# Values estimated by a neural network for materials that may not exist

Calculations on rhombohedral NiBaF6 [R-3m, No. 166] with ML-DFT (r2SCAN) yield a bulk modulus B_0 of 58 GPa.
With ML-DFT (r2SCAN), we obtain for amorphous Ti46Ba34Al20 oxide (remark: a learned potential made the glass) a static dielectric constant ε_0 of 15.0.
With ML-r²SCAN+rVV10, we obtain for amorphous Al72Ni28 oxide (remark: a learned potential made the glass) a density (d) of 3.65 g/cc.
Calculations on α-Pt2Si(101) on a hexagonal WC(10-11) substrate with ML-r²SCAN+rVV10 (remark: this method failed a lab check) yield an interface separation energy of 3.51 J/m².